Within ML-r2SCAN+rVV10, hexagonal BaNiO3(10-10) deposited on cubic Gd2O3(110), coincidence cell 2 is found to have an interface dipole of -0.87 eV.
Within ML-r2SCAN+rVV10, orthorhombic CoGe2(201) deposited on tetragonal MgF2(110) is found to have an interface dipole of 0.08 eV.
tetragonal CsAuCl3(112) deposited on monoclinic Y2Si2O7(110) was studied in ML-r2SCAN+rVV10, where its interface dipole equals -0.31 eV.
tetragonal Ni3P(110) deposited on monoclinic TaON(11-1) was studied in ML-r2SCAN+rVV10, where its interface dipole equals 0.02 eV.
orthorhombic LaRh(010) deposited on Ni2ZnSiO4(010) [Pc] was studied in ML-r2SCAN+rVV10, where its interface dipole equals -2.08 eV.
Within ML-r2SCAN+rVV10, hexagonal GaS(0001) deposited on orthorhombic BaBr2(001) is found to have an interface dipole of -0.20 eV.
cubic RbH(100) deposited on cubic AlAs(100), coincidence cell 2 was studied in ML-r2SCAN+rVV10, where its interface dipole equals -3.30 eV.
cubic BeS(110) deposited on cubic RbHgF3(100) was studied in ML-r2SCAN+rVV10, where its interface dipole equals 1.38 eV.